| compound | space group | system | functional | remark | result |
|---|---|---|---|---|---|
| BeC<sub>2</sub>FeMo<sub>2</sub>N<sub>2</sub> | Pna2<sub>1</sub> | (010) surface | an ML model of the study of adsorption in HSE06+D4 (starting from r2SCAN's structures) | - | E<sub>ads</sub>(H) from HSE06+D4 -0.89 eV |
| SmScO3 | Pnma | - | ML-r2SCAN meta-GGA | - | isotropic average of the lattice thermal conductivity tensor at 300 K without isotopic disorder (phonon Boltzmann equation, r2SCAN meta-GGA) 4.8 W m-1 K-1 |
| Au<sub>14</sub>Pd<sub>3</sub>Sn<sub>13</sub> | C2 | - | ML-r2SCAN meta-GGA | - | ω<sub>p</sub> 4.24 eV |
| SnO<sub>2</sub>(100) (P4<sub>2</sub>/mnm) covered by LiBr(100) (Fm-3m) | - | - | ML-r2SCAN+rVV10 with HSE06 band edges | - | VBM of LiBr relative to SnO<sub>2</sub> 1.76 eV |
| Ca<sub>6</sub>Sb<sub>2</sub>Te<sub>3</sub> | P-1 | - | ML-HSE06 hybrid DFT | - | predicted band gap 1.57 eV |
| Ta<sub>2</sub>AlC(0001) (P6<sub>3</sub>/mmc)/Ba<sub>2</sub>NF(0001) (R-3m) junction | - | - | ML-r2SCAN+rVV10 | this method failed a lab check | ideal work of separation 1.31 J/m^2 |
| V2Mn4Al3 | P-3m1 | - | ML-r2SCAN meta-GGA | - | E<sub>f</sub> -0.28 eV per atom |
| junction between BiInO<sub>3</sub> and SrSnO<sub>3</sub> on K<sub>0.5</sub>Na<sub>0.5</sub>TaO<sub>3</sub>(001) | - | - | an ML model of a dielectric-dependent hybrid + SOC | this method failed a lab check | VBM of BiInO<sub>3</sub> relative to SrSnO<sub>3</sub> 1.56 eV |
| Ga<sub>3</sub>In<sub>2</sub>S<sub>2</sub>Se<sub>3</sub> | Cm | - | ML-HSE06 hybrid DFT | - | electronic part of the relative permittivity (ε<sub>el</sub>) 6.69 |
| amorphous Ge<sub>18.4</sub>Al<sub>17.9</sub>Sr<sub>4.5</sub>O<sub>41.5</sub>N<sub>17.8</sub> | - | - | ML-r2SCAN meta-GGA | a learned potential made the glass | formation energy per atom -2.14 eV per atom |
| Au<sub>3</sub>LiSe<sub>3</sub>Te<sub>3</sub>U<sub>2</sub> | C2/m | - | ML-r2SCAN+rVV10 | - | E<sub>f</sub> -0.82 eV per atom |
| AgBaCuSiTe<sub>4</sub> | P2<sub>1</sub>3 | - | ML-r2SCAN meta-GGA | - | electronic part of the relative permittivity (ε<sub>el</sub>) 8.8 |